Estimates, from a fitted model

# ML-estimated thermal conductivity [W/(m K)]; ML-estimated Debye temperature θ_D [kelvins]; ML-estimated mean atomic volume [Å³]; ML-estimated elastic modulus [GPa]; ML-estimated polycrystalline bulk modulus [gigapascals]
monoclinic Hg2TeO4 [C2/c] | 1.14 157 16.9 36.0 38
Mg2Ge0.7Si0.3 | 3.88 498 22 106 54
BeGeAs2 | 37.1 410 19.6 128 78
SrSnP2 [I-42d] | 2.98 259 27 56 48
SrMg(SiO3)2 | 4.24 592 11.6 160 100
Cu3BiS4 | 1.79 236 20 54 71
NaSiSn3BiO10 | 2.01 445 12.5 171 150
CuCo0.9Sn1.1S4 | 1.88 314 18.5 87 80